Please note that all values here are machine-learned estimates of the indicated method's results, not actual calculations or measurements. Some random noise has been added.

We report the ML-estimated r2SCAN work of separation after relaxation for a film of Cu(001) on α-cristobalite-type SiO2(101) with H at a dose of 4.9e14 cm^-2 at the interface (remark: not checked against measurements) as 0.02 J/m².
The ML-estimated r2SCAN+rVV10 result for the relaxed separation work (lower of the values for leaving the impurity on the film or on the substrate) of the Cu(001)/Sb2O3(100) (valentinite structure) stack with 9.0 atoms/nm² of P between the layers (remark: this method failed a lab check: a work of adhesion's change between two substrates) is 0.5 J/m2.
The ML-estimated r2SCAN+rVV10 work of separation after relaxation for an overlayer of TiN(001) on TaN(001) (rock salt structure) with an amount of O equivalent to 0.56 ML at the buried interface (remark: this method has passed no lab check, and failed one on pairs that react) is about 2.2 J/m2.
Property: film-substrate work of separation (including relaxation, with the impurity remaining on the surface where it is more stable); system: the W(110)/monazite-type LaPO4(010) interface with O at a dose of 1.2e15 cm^-2 (remark: this method failed a lab check: a work of adhesion's change between two substrates); ML-estimated r2SCAN+rVV10 value: 0.8 J/m².
What does ML-estimated r2SCAN give for the relaxed interfacial work of separation of YAlO3(100) (orthorhombic perovskite structure) covered first with 0.58 ML of Cl and then with RuAl(110) (remark: not checked against measurements)? 0.2 J/m2.
The short answer is that the ML-estimated r2SCAN+rVV10 work of separation after relaxation for a layer of Nb(110) on a substrate of BaF2(110) (fluorite structure) with 1.3e15 atoms/cm² of N sandwiched between them (remark: this method failed a lab check: a work of adhesion's change between two substrates) is 0.9 J/m².
The ML-estimated r2SCAN prediction for the work of separation of the Nb(110)/anti-rutile-type Ti2N(111) interface after the addition of an amount of S equivalent to 1.06 ML (remark: not checked against measurements) is about 1.8 J/m².
For reference, the ML-estimated r2SCAN+rVV10 relaxed work of adhesion for the Ir(001)/Na2O(111) (antifluorite structure) boundary decorated with 6.7e14 F atoms per square centimetre (remark: this method failed a lab check: a work of adhesion's change between two substrates) is 1.3 J/m2.
For the Ni(001)/lithium niobate-type LiTaO3(11-20) interface with 8.6 atoms of H per square nanometre (remark: this method failed a lab check: a work of adhesion's change between two substrates), we find the ML-estimated r2SCAN+rVV10 work of separation after relaxation to be 1.3 J/m2.
The short answer is that the ML-estimated r2SCAN+rVV10 relaxed work of separation (impurity left on the energetically preferred surface) for the NiAl(110)/MoSi2(001) (molybdenum disilicide structure) stack with 13.0 atoms of S per square nanometre between the layers (remark: this method has passed no lab check, and failed one on pairs that react) is 2.61 J/m².
Within ML-estimated r2SCAN+rVV10, the relaxed separation work for Ta-ended Ta2N(0001) (ε-Fe2N structure) coated with Sb(0001), with H impurities at 1.2e15 cm⁻² at the boundary (remark: this method has passed no lab check, and failed one on pairs that react) comes to about 0.98 J/m2.
ML-estimated r2SCAN+rVV10 | In(101) bonded to TiO2-ended cubic perovskite-type SrTiO3(001) with Zr at an areal density of 6.6 nm^-2 in between (remark: this method failed a lab check: a work of adhesion's change between two substrates) | relaxed separation work (lower of the values for leaving the impurity on the film or on the substrate) | 2.76 J/m2
The predicted impurity-modified work of separation for C-ended tungsten carbide-type WC(0001) covered first with an amount of Si equivalent to 0.90 ML and then with Sn(100) (remark: not checked against measurements), using ML-estimated r2SCAN, is 1.2 J/m2.
For the interfacial work of separation for the interface between NiAl(110) and rock salt-type HfN(001) containing 3.3e14 atoms/cm² of F (remark: this method has passed no lab check, and failed one on pairs that react), the ML-estimated r2SCAN+rVV10 value is 1.21 J/m2.
Question: For rutile-type SnO2(110) covered first with 4.7 atoms of N per square nanometre and then with Al(111) (remark: this method failed a lab check: a work of adhesion's change between two substrates), what is the work of separation in ML-estimated r2SCAN+rVV10? Answer: 2.0 J/m².
For the Pt(001)-on-O-ended PdCoO2(0001) (delafossite structure) interface carrying H at 2/3 monolayer coverage (remark: not checked against measurements), we find the ML-estimated r2SCAN relaxed work of separation (cost per unit area of detaching the film, with the impurity on the more favourable face) to be about 0.5 J/m2.
Q: What is the ML-estimated r2SCAN separation energy per unit area (after relaxation, impurity kept on the side that minimizes the energy) for Cd(0001) on Mo-ended cubic perovskite-type SrMoO3(001) with 2.1e14 F atoms per square centimetre where the two meet (remark: not checked against measurements)? A: about 0.5 J/m².
Question: For Cu(001) bonded to Fe2P-type Pd2Si(11-21) with 1.3e15 atoms/cm² of H in between (remark: this method has passed no lab check, and failed one on pairs that react), what is the interfacial work of separation (both surfaces relaxed, impurity retained by the one that binds it more strongly) in ML-estimated r2SCAN+rVV10? Answer: about 1.8 J/m².
